Surrogate-model predictions

When a film of rhombohedral Ni3C (01-12) on cubic Na (111) is calculated with estimated r2SCAN+rVV10, the work of interfacial separation is 1.68 J/m².

When Tl(0001) on Ti-ended Ti2GaC(0001) (211 MAX structure) is calculated with estimated r2SCAN+rVV10 (remark: this method has passed no lab check, and failed one on pairs that react), the work of separation (WoS) is 2.4 J/m².

When R-3m PdCoO2(0001) on Pnma NiSi(111) is calculated with estimated r2SCAN+rVV10, the work of interfacial separation is 5.28 J/m².

We ran estimated r2SCAN+rVV10 on Sn (100)/rock salt-structured KBr (110) (remark: this method failed a lab check: a work of adhesion's change between two substrates) and found that its work of separation (WoS) is 0.31 J/m².

When P63/mmc ScTe(10-10) on Fm-3m SrF2(111) is calculated with estimated r2SCAN+rVV10 (remark: this method failed a lab check: work of separation), the work of interfacial separation is 0.37 J/m².

We ran estimated r2SCAN+rVV10 on a film of tetragonal Pd4Se (110) on rhombohedral Ti5Al2C3 (0001) and found that its work of interfacial separation is 5.14 J/m².

We ran estimated r2SCAN+rVV10 on P-421m BaS3(100) on R-3m RbTbSe2(11-20) and found that its work of interfacial separation is 0.59 J/m².

When Sb(0001) on MoSi2(001) (molybdenum disilicide structure) is calculated with estimated r2SCAN+rVV10 (remark: this method has passed no lab check, and failed one on pairs that react), the work of separation (WoS) is 0.95 J/m².

When a film of orthorhombic AgCuS (010) on tetragonal PrOBr (001) is calculated with estimated r2SCAN+rVV10, the work of interfacial separation is 0.39 J/m².

When Im-3 IrAs3(100) on Fm-3m SrSe(100) is calculated with estimated r2SCAN+rVV10, the work of interfacial separation is 0.49 J/m².

We ran estimated r2SCAN+rVV10 on a film of orthorhombic Cr3C2 (001) on orthorhombic Y3Ge5 (011) and found that its work of interfacial separation is 3.37 J/m².

When a film of hexagonal Pt2B (0001) on orthorhombic VB (010) is calculated with estimated r2SCAN+rVV10, the work of interfacial separation is 4.7 J/m².